Crystal	Space group	Theory	Largest shear piezoelectric strain coefficient [pC/N]
Be2TeS	P-4m2	ML-DFT (r2SCAN)	4.6
SrGdSiH	P3m1	ML-DFT (r2SCAN)	8.3
Na3Sr3GaAs4	P6_3mc	ML-r2SCAN+rVV10 and r2SCAN	10.9
BeHgZn2S4	I-42m	ML-DFT (r2SCAN)	5.5
BaSrZnSbAs	Cmc2_1	ML-r2SCAN+rVV10 and r2SCAN	20.2
Na3Sr3Al2SbAs4	I2_12_12_1	ML-r2SCAN+rVV10 and r2SCAN	6.6
NaLi2VO4	I-42m	ML-r2SCAN+U and HSE06	21.9
SnP2Se6	R3	ML-r2SCAN+rVV10 and r2SCAN	8.4
Cd2SnSiAs4	I-4	ML-DFT (r2SCAN)	3.5
MgBaO2	Pmc2_1	ML-DFT (r2SCAN)	23.0
Li4HfS4	I-42m	ML-DFT (r2SCAN)	9.9
SnSeS	P3m1	ML-r2SCAN+rVV10 and r2SCAN	6.4